Estimated by a model fitted to DFT

1. P63/mmc Cr2AlC(0001) on R-3m BaTiF6(01-12): ML-estimated r²SCAN+rVV10 (remark: this method failed a lab check: work of separation) work of separation per unit area 1.18 J/m²
2. hexagonal Tb(10-11)/rhombohedral RbDyO2(10-14): ML-estimated r²SCAN+rVV10 (remark: this method failed a lab check: work of separation) work of separation per unit area 1.26 J/m²